Output of a DFT surrogate for materials that may not exist (not simulated directly)

- C10H8HgI2N2S2 in C2/c, no. 15: ML-r2SCAN+rVV10 B0 12 GPa
- Y7IrAu2Se3 in P4/mmm, no. 123: ML-DFT-r2SCAN B0 78 GPa
- YBiAl2O6 in P21/m: ML-r2SCAN+rVV10 B0 210 GPa
- Sc2Nb3Mn9Mg in Imma, no. 74: ML-DFT-PBEsol B0 190 GPa
- HgZn2In4Se9 in P1, no. 1: ML-r2SCAN+rVV10 B0 38 GPa
- ZnYC10 in P3, no. 143: ML-DFT-r2SCAN B0 128 GPa
- Ca4Ni2FeC5 in C2/m: ML-DFT-r2SCAN B0 81 GPa
- Sc4C2Sb in Cmcm: ML-DFT-PBEsol B0 111 GPa
- Y3CoB7 in Cmcm, no. 63: ML-DFT-r2SCAN B0 168 GPa
- Cs3Ga2Ge3SbTe6 in Pm: ML-r2SCAN+rVV10 B0 19 GPa
- HfSc3In6Te4Se12 in P4mm, no. 99: ML-r2SCAN+rVV10 B0 35 GPa
- CaLaAuTe3 in P21/m: ML-r2SCAN+rVV10 B0 41 GPa
- Cu2CaO3 in Pmmn, no. 59: ML-DFT-r2SCAN B0 92 GPa
- Mg4ZrHf5O16 in P1: ML-DFT-r2SCAN B0 170 GPa
- SnBi3W2 in Imma, no. 74: ML-DFT-r2SCAN B0 57 GPa
- Na4Ag3Ge4 in P4/mnc, no. 128: ML-r2SCAN+rVV10 B0 46 GPa
- Sr2Ta5O9 in P2_1/c, no. 14: ML-r2SCAN+rVV10 B0 197 GPa
- ZrCuBi2Pt12S2 in R-3: ML-r2SCAN+rVV10 B0 152 GPa
- CsTaSeS2 in Cmc2_1, no. 36: ML-r2SCAN+rVV10 B0 28 GPa
- K2Na6ThTe6 in R-3, no. 148: ML-r2SCAN+rVV10 B0 22 GPa
- C17H15N3OS in P-1, no. 2: ML-r2SCAN+U B0 11 GPa
- ZrHf6Si6 in P6/mmm, no. 191: ML-DFT-r2SCAN B0 145 GPa
- TiBeSb3 in P-4c2: ML-DFT-r2SCAN B0 71 GPa
- Y4GaSe in P4/mcc: ML-DFT-r2SCAN B0 60 GPa
- La4Mn2Al2Zn9Ir6Rh in P2_1/c, no. 14: ML-DFT-r2SCAN B0 115 GPa
- Sr2MgIn2N4 in P4/mmm, no. 123: ML-DFT-r2SCAN B0 91 GPa
- GaVO4 in P-42_1m, no. 113: ML-DFT-r2SCAN B0 227 GPa
- MgRh6Ge3Bi in P-6m2, no. 187: ML-DFT-r2SCAN B0 175 GPa
- Ca4Sn3O10 in I4/mmm, no. 139: ML-r2SCAN+rVV10 B0 158 GPa
- Zr4ScZnRh2 in R-3m, no. 166: ML-DFT-PBEsol B0 128 GPa
- ZrGeAlN in P-3m1: ML-DFT-r2SCAN B0 132 GPa
- Cs2Na in P6_3/mmc, no. 194: ML-DFT-r2SCAN B0 8 GPa